Surrogate-model predictions

At the surrogate r²SCAN+rVV10 level, Tb (10-11) (P6₃/mmc)/RbLuO₂ (10-14) (R-3m) (remark: this method failed a lab check: work of separation) shows a W_sep of 1.04 J m⁻².
According to surrogate r²SCAN+rVV10, Pm-3m SrMg(110) on R-3m RbYS2(10-14) (remark: this method failed a lab check: work of separation) has a W_sep of 0.49 J m⁻².
At the surrogate r²SCAN+rVV10 level, Fm-3m Cu(111) on Pm-3m TbMg(110) shows a W_sep of 2.69 J m⁻².
At the surrogate r²SCAN+rVV10 level, Ca (100) (Fm-3m)/LaMg₂ (100) (Fd-3m) shows a W_sep of 1.25 J m⁻².
At the surrogate r²SCAN+rVV10 level, Ni (100) (Fm-3m)/SrMoO₄ (001) (I4₁/a) (remark: this method failed a lab check: work of separation) shows a W_sep of 1.18 J m⁻².
At the surrogate r²SCAN+rVV10 level, Ni₂Ge (101) (Pnma)/IrO₂ (100) (P4₂/mnm) shows a W_sep of 2.32 J m⁻².
According to surrogate r²SCAN+rVV10, Zr₂Se (010) (Pnnm)/Ba₂Bi₂O₅ (100) (P2₁/c) (remark: this method failed a lab check: work of separation) has a W_sep of 1.98 J m⁻².
According to surrogate r²SCAN+rVV10, Co₂AlSi₂ (11-20) (P-3m1)/Pt₂Ge (10-10) (P-62m) has a W_sep of 3.53 J m⁻².
According to surrogate r²SCAN+rVV10, P21/c Pd7Se2(001) on I4/mmm Sr3Ti2O7(001) (remark: this method failed a lab check: work of separation) has a W_sep of 1.16 J m⁻².
According to surrogate r²SCAN+rVV10, Pm-3n V3Sb(110) on Fm-3m Ir(110) has a W_sep of 7.52 J m⁻².
At the surrogate r²SCAN+rVV10 level, PbS (110) (Fm-3m)/BaSiO₃ (001) (P2₁2₁2₁) shows a W_sep of 0.54 J m⁻².
According to surrogate r²SCAN+rVV10, ScRh₃ (110) (Pm-3m)/PbTi₃O₇ (100) (P2₁/m) (remark: this method failed a lab check: work of separation) has a W_sep of 2.07 J m⁻².